ML-r2SCAN with HSE06 band edges gives Cl_Se in GeSe2 [#60] (in the growth regime where the defect forms most readily) (remark: further charges may be stable) a ΔHf (EF = E_VBM + Eg/2) of 0.84 eV.
ML-r2SCAN+rVV10 gives trigonal Zr5Te6(10-11) on top of rhombohedral TlErS2(0001) (remark: this method failed a lab check) a separation work of 0.30 J/m^2.
ML-HSE predicts that Cu3WO5 [#51] has an electronic part of the relative permittivity (εel) of 5.79.
ML-r²SCAN predicts that the (0001) surface of Co2Fe3Si [P63/mmc] has a r²SCAN adsorption energy of H of -0.61 eV.